{"compound": "NbB2/AlGaN2(10-10)", "method": "ML-DFT-r2SCAN", "interface energy [J/m²]": 1.67}
{"compound": "YAgTe3PdO3", "space_group": "R3", "method": "ML-r2SCAN+rVV10", "bulk modulus [GPa]": 58}
{"compound": "Co9Cu3As2", "space_group": "R3m", "method": "ML-DFT-PBEsol", "estimated band gap [eV]": 0.00}
{"compound": "orthorhombic NH3BH3", "method": "ML-r2SCAN+rVV10", "hole mass [m_e]": 2.58}
{"compound": "CuSe2", "space_group": "Pnnm", "system": "(010) surface plane", "method": "an ML model of the study of adsorption in HSE06+D4 (starting from r2SCAN's structures)", "adsorption energy of CO by HSE06+D4 [eV]": -0.33}
{"compound": "β-Al1.25Ga0.75O3/β-Al1.5Ga0.5O3 on β-Al0.5In0.25Ga1.25O3(010)", "method": "an ML model of a dielectric-dependent hybrid + SOC", "remark": "this method failed a lab check", "electron barrier from the first layer into the second [eV]": 0.17}
{"compound": "CdAs2(100) on BaSnO3(110), lattice match 3", "method": "ML-r2SCAN+rVV10 with HSE06 band edges", "valence offset (film less substrate) [eV]": 2.66}
{"compound": "Lu2Ti2O7", "space_group": "C2/m", "method": "ML-DFT-r2SCAN", "mean electron mass [electron masses]": 6.2}